{"compound": "Cd2ZnPuO6", "space_group": "R3", "method": "ML-HSE06, on the structure from r2SCAN+U+rVV10", "clamped-ion dielectric permittivity ε(∞)": 5.12}
{"compound": "CoCu2Mn3O18Sb6", "space_group": "P-1, no. 2", "method": "ML-r2SCAN+U", "formation energy per atom [eV atom⁻¹]": -1.55}
{"compound": "amorphous Si74H26 at 1.919 g/cm³", "method": "ML-r2SCAN+rVV10", "remark": "a learned potential made the glass", "elastic modulus (E) [GPa]": 68}
{"compound": "Pd2Ge(10-10) deposited on BaAgP(11-20), coincidence cell 3", "method": "ML-r2SCAN+rVV10", "remark": "this method failed a lab check", "work of interfacial separation [J/m²]": 1.83}
{"compound": "AgLaO8W2(101) slab", "space_group": "P-1, no. 2", "system": "from the bulk band edges", "method": "ML-r²SCAN", "ionization potential (IP) [eV]": 6.35}
{"compound": "Sn(100)/LaFeO3(100)", "method": "ML-r2SCAN+rVV10 with HSE06 band edges", "remark": "this method failed a lab check", "n-type Schottky barrier [eV]": 1.03}
{"compound": "single-layer GeSe/Ni(100)", "method": "ML-r2SCAN+rVV10 with HSE06 band edges", "remark": "this method failed a lab check", "n-type Schottky barrier [eV]": 0.80}
{"compound": "Ca5N6Si2", "space_group": "P212121, no. 19", "system": "interstitial nitrogen", "method": "ML-r2SCAN with HSE06 band edges", "remark": "further charges may be stable", "acceptor level (0/-1) above Ev [eV]": 1.84}
{"compound": "melt-quenched amorphous Al-Si-Sc-O (cation ratio Al:Si:Sc = 69:27:4)", "method": "ML-r²SCAN", "remark": "a learned potential made the glass", "predicted band gap (tail states included) [eV]": 4.35}
{"compound": "Cu2In3", "space_group": "P-3m1, no. 164", "method": "ML-r²SCAN", "remark": "without LO-TO splitting", "highest optical phonon frequency at Γ [1/cm]": 181}
{"compound": "Na4O5S", "space_group": "P-1, no. 2", "system": "oxygen-site vacancy", "method": "ML-HSE06", "remark": "further charges may be stable", "donor level (+1/0) above Ev [eV]": 1.94}
{"compound": "IrTl on an a-SiO2 substrate", "method": "ML-r²SCAN", "remark": "a learned potential made the glass; this method failed a lab check", "effective workfunction Φ_eff [eV]": 3.77}